According to ML-HSE06 hybrid DFT, hexagonal Ga5La3Ni (#189) has an estimated electronic band gap of 0.00 eV.

According to ML-r2SCAN+rVV10, amorphous zirconium yttrium hafnium oxynitride (Y/(Zr+Y+Hf) = 0.2, Hf/(Zr+Y+Hf) = 0.11, N/(N+O) = 0.08) (remark: a learned potential made the glass) has an energy of formation ΔEf of -3.54 eV atom⁻¹.

According to an ML model of a dielectric-dependent hybrid + spin-orbit coupling, the LaScO3/KTa0.5Sb0.5O3 heterojunction on a (001) SrTiO3 substrate (remark: this method failed a lab check) has a conduction band lineup (KTa0.5Sb0.5O3 measured from LaScO3) of -1.43 eV.

At the ML-r2SCAN meta-GGA level, monoclinic Be7Cs16Ge8NiS32 (#5) shows an estimated electronic band gap of 1.47 eV.

At the ML-r2SCAN meta-GGA level, amorphous Si45Ta33Ti22 oxynitride with 40% N (remark: a learned potential made the glass) shows a per-atom formation energy of -2.12 eV atom⁻¹.

According to ML-r2SCAN+rVV10 with HSE06 band edges, Fm-3m RbBr(110) on R-3c Ga2O3(0001) has a valence band lineup (RbBr measured from Ga2O3) of 0.40 eV.

At the ML-r2SCAN+rVV10 level, orthorhombic Cd2Cs2MgS2Te2 (#62) shows a heat of formation of -1.12 eV atom⁻¹.

According to ML-r2SCAN, quasi-harmonic to first order, tetragonal CeN4O4Sc7 (#123) has a direction-averaged linear expansion coefficient αL(300 K) computed with the r2SCAN functional of 8.5 ppm/K.

At the ML-r2SCAN+rVV10 level, N at infinite dilution in rhombohedral Sb (#166) shows a solution enthalpy referenced to the pure solute element of 2.53 eV.

According to ML-HSE06 hybrid DFT, ZnH2P2O7 (C2/c) has an electronic contribution to the dielectric constant of 2.56.

At the ML-r2SCAN+U level, triclinic MnO11P4 (#2) (remark: without LO-TO splitting) shows a highest optical phonon frequency at Γ of 1351 cm-1.

According to ML-r2SCAN meta-GGA, monoclinic Au5La4O2 (#10) has an estimated electronic band gap of 0.00 eV.

At the ML-r2SCAN meta-GGA level, the (010) surface plane of orthorhombic Cs3OS2SbTe (#62) shows a surface energy per unit area of 0.15 J m⁻².

According to ML-r2SCAN+rVV10, monoclinic MgCl2·12H2O (#14) has a hole effective mass mh* of 18.3 m_e.

According to ML-r2SCAN meta-GGA, the (210) surface plane of cubic HfIr2Si (#225) has a vacuum work function of 4.18 eV.

According to ML-r2SCAN+rVV10, monoclinic K3Nb2S11 (#15) has a bulk modulus of 18.6 GPa.

At the ML-HSE06 + spin-orbit coupling level, In0.625Al0.1875Ga0.1875As/CdS0.625Te0.375 on Al0.1875Ga0.8125Sb(001) (remark: this method failed a lab check) shows a valence band lineup (In0.625Al0.1875Ga0.1875As measured from CdS0.625Te0.375) of 0.50 eV.

According to ML-r2SCAN meta-GGA, the (101) surface plane of tetragonal MoO4Ra (#141) (from the bulk band edges) has a VBM depth below vacuum of 5.77 eV.

At the ML-r2SCAN with HSE06 band edges level, a F-for-O substitution in orthorhombic Al2As2Ga2O9 (#55) (Δμ at the growth limit of lowest defect ΔHf) (remark: further charges may be stable) shows a defect formation energy with EF halfway between the VBM and CBM of 0.75 eV.

At the ML-r2SCAN meta-GGA level, monoclinic Ni2Se (#6) shows a bare plasma frequency ωpl of 2.76 eV.

According to ML-r2SCAN meta-GGA, Sr6Ni7Pt4Rh (I4/mmm) has a shear modulus of elasticity of 35.4 GPa.

At the ML-r2SCAN meta-GGA level, rhombohedral GeLa3Ru8 (#160) shows a bare plasma frequency ωpl of 2.90 eV.

According to ML-r2SCAN meta-GGA, the a-Al2O3–Cr3Zr interface (remark: a learned potential made the glass; this method failed a lab check) has an eWF of 3.74 eV.

According to ML-HSE06 hybrid DFT, interstitial S in CsCuAl2S4 (I-42m) (remark: further charges may be stable) has a (0/1+) defect level above the top of the valence band of 0.36 eV.